Estimated by a model fitted to DFT

TaRu(111) [P4/mmm]/KCl(110) [Fm$\bar{3}$m] junction by ML-predicted r2SCAN+rVV10 (remark: this method failed a lab check: work of separation) => work of separation 0.82 J/m²
MoSi$_{2}$(110) [I4/mmm]/AlAs(111)A [F$\bar{4}$3m] junction by ML-predicted r2SCAN+rVV10 (remark: this method failed a lab check: work of separation) => work of separation 1.58 J/m²
PtSn(10$\bar{1}$0) [P6$_{3}$/mmc]/SnO(001) [P4/nmm] junction by ML-predicted r2SCAN+rVV10 (remark: this method failed a lab check: work of separation) => work of separation 0.44 J/m²
NbIr(110) [P4/mmm]/V$_{3}$Sb(100) [Pm$\bar{3}$n] junction by ML-predicted r2SCAN+rVV10 => work of separation 4.35 J/m²
Sr(001) deposited on niobium monoxide-type NbO(110) by ML-predicted r2SCAN+rVV10 (remark: this method has passed no lab check, and failed one on pairs that react) => work of separation 1.72 J/m²
Sr(111) deposited on SiO$_{2}$(001) (α-cristobalite type) by ML-predicted r2SCAN+rVV10 (remark: this method failed a lab check: a work of adhesion's change between two substrates) => work of separation 2.63 J/m²
YSi(001) [Cmcm]/NiGe(011) [Pnma] junction by ML-predicted r2SCAN+rVV10 => work of separation 2.35 J/m²
BaPd(111) [Cmcm]/FeSe$_{2}$(001) [Pnnm] junction by ML-predicted r2SCAN+rVV10 (remark: this method failed a lab check: work of separation) => work of separation 1.4 J/m²